ML-r²SCAN+rVV10 gives the (100) facet of monoclinic CdP2Po (P21/c) (from the bulk band edges) a conduction band minimum below the vacuum level of 4.10 eV.

ML-DFT-HSE06 predicts that the (111) facet of orthorhombic Ca2Cr2CsHO8 (Cmce) (from the bulk band edges) has a conduction band minimum below the vacuum level of 3.02 eV.

ML-DFT-HSE06 predicts that the (100) facet of monoclinic tricalcium divanadate (Ca3V2O8) (C2/m) (from the bulk band edges) has a conduction band minimum below the vacuum level of 2.93 eV.

ML-DFT-r2SCAN gives the (0001) surface of SrRuO3 (R3m) (from the bulk band edges) a conduction band minimum below the vacuum level of 3.30 eV.